Neural-network predictions for real and hypothetical materials

Task: estimate the ML-r2SCAN with HSE06 band edges result for the Pm_Ra defect in Ra2SiO4 (Pnma) (in the growth that favours it most) (remark: further charges may be stable).
Answer: formation energy with the Fermi level at midgap -0.7 eV